Rough figures, taken from calculations and perturbed at random.

The approximate r2SCAN result for the three-dimensional migration energy of arsenic diffusing interstitially in 3C-SiC (charge state +1, unpaired electrons: 2) (remark: If the spin changes on the way, to 0 unpaired electrons, the barrier in r2SCAN could be as low as 3.18 eV; If the spin changes on the way, to 0 unpaired electrons, the barrier in HSE06 could be as low as 3.10 eV) is about 3.51 eV.
The approximate HSE06 number for the migration energy (Em) parallel to [0 0 1] of zirconium diffusing interstitially in β-Si3N4 (charge state +2, unpaired electrons: 2) is 0.7 eV.
At the approximate r2SCAN level, the three-dimensional migration energy for titanium diffusing interstitially in ZnTe (charge state +1, unpaired electrons: 3) is about 1.3 eV.
With exchange and correlation described by approximate HSE06, the migration energy (Em) parallel to [0 1 0] for helium diffusing interstitially in orthorhombic YF3 (charge state 0) is 0.54 eV.
Here the migration barrier in the (0 0 1) plane for Li migration by the interstitial mechanism in YOF (R-3m, rhombohedral, charge +1) (remark: The lowest form's or the saddle's largest moves, in the smaller cell and then in HSE06, add up to over 0.8 Å, so HSE06's value is less sure) is given by approximate r2SCAN as about 1.57 eV.
Entry for diffusion of cadmium-site lithium via cadmium vacancies in CdTe (charge state -3) (remark: The guest and the vacancy have formal charges of one sign, so they may repel, and be kept together only by the definition): approximate r2SCAN three-dimensional migration energy = 0.5 eV.
The migration energy (Em) parallel to [0 1 0] that approximate r2SCAN assigns to palladium diffusing interstitially in orthorhombic YF3 (charge state 0) is about 0.27 eV.
The value we adopt for the approximate HSE06 three-dimensional migration energy of silicon diffusing interstitially in AlAs (charge state 0) (remark: At the highest saddle the closed shell isn't the lowest electronic state; If the spin changes on the way, to 2 unpaired electrons, the barrier in r2SCAN could be as low as 0.52 eV) is about 0.60 eV.
Here the three-dimensional migration energy for lithium diffusing interstitially in CdTe (charge state +1) is given by approximate r2SCAN as about 0.36 eV.
What does approximate HSE06 give for the migration barrier in the (0 0 1) plane of chlorine diffusing interstitially in ordered zinc-blende InGaAs2 (charge state -1) (remark: The lowest form's or the saddle's largest moves, in the smaller cell and then in HSE06, add up to over 0.8 Å, so HSE06's value is less sure)? 0.3 eV.
With exchange and correlation described by approximate HSE06, the three-dimensional migration energy for diffusion of oxygen-site chlorine via oxygen vacancies in MgO (charge state +3) is about 1.62 eV.
The three-dimensional migration energy that approximate HSE06 assigns to carbon diffusing interstitially in garnet Y3Al5O12 (charge state -2) is about 1.16 eV.
With exchange and correlation described by approximate r2SCAN, the three-dimensional migration energy for P migration by the vacancy mechanism in GaN (P63mc, wurtzite, on N's site, paired with a vacancy of N, charge +1) is 4.4 eV.
For diffusion of boron-site yttrium via boron vacancies in zinc-blende BN (charge state -3), approximate HSE06 gives the three-dimensional migration energy as 4.64 eV.
Modelling potassium diffusing interstitially in GaSb (charge state +1) with approximate r2SCAN, one finds that the three-dimensional migration energy is 1.26 eV.
